Surrogate-model predictions

crystal  method  remark  result
orthorhombic hafnium disilicide (001) grown on cubic erbium arsenide (100)  ML-predicted r2SCAN+rVV10  -  work per unit area to separate the interface into two free surfaces 1.4 J/m2
cerium(111)/Sn-ended titanium tin carbide (0001)  ML-predicted r2SCAN+rVV10  this method has passed no lab check, and failed one on pairs that react  reversible work per unit area to separate the interface into two free surfaces 2.82 J/m2
tetragonal rubidium azide (100) grown on gallium selenide (0001) (P63/mmc)  ML-predicted r2SCAN+rVV10  -  work per unit area to separate the interface into two free surfaces 0.25 J/m2
tetragonal Nb5Ge3(101) grown on cubic HoTl(110)  ML-predicted r2SCAN+rVV10  -  work per unit area to separate the interface into two free surfaces 2.77 J/m2
Fd-3m LuIr2(110) on P-31m Ta2N(10-10)  ML-predicted r2SCAN+rVV10  -  work per unit area to separate the interface into two free surfaces 4.4 J/m2
Fm-3m ThN(111) on P-3m1 PtSe2(0001)  ML-predicted r2SCAN+rVV10  -  work per unit area to separate the interface into two free surfaces 3.01 J/m2
hexagonal lanthanum(0001) grown on orthorhombic copper germanium telluride (101)  ML-predicted r2SCAN+rVV10  -  work per unit area to separate the interface into two free surfaces 2.13 J/m2
cubic lithium oxide (111) grown on monoclinic SrGa4O7(100)  ML-predicted r2SCAN+rVV10  -  work per unit area to separate the interface into two free surfaces 2.23 J/m2
AgMg(110)/YLF(101)  ML-predicted r2SCAN+rVV10  this method failed a lab check: a work of adhesion's change between two substrates  reversible work per unit area to separate the interface into two free surfaces 0.54 J/m2
P63/mmc NiAs(10-11) on F-43m ZnSe(110)  ML-predicted r2SCAN+rVV10  this method failed a lab check: work of separation  work per unit area to separate the interface into two free surfaces 0.43 J/m2
cubic niobium-tin(100) grown on hexagonal magnesium(10-10)  ML-predicted r2SCAN+rVV10  -  work per unit area to separate the interface into two free surfaces 2.33 J/m2
orthorhombic Cu2CdSiSe4(010) grown on hexagonal SrAs(10-10)  ML-predicted r2SCAN+rVV10  -  work per unit area to separate the interface into two free surfaces 0.92 J/m2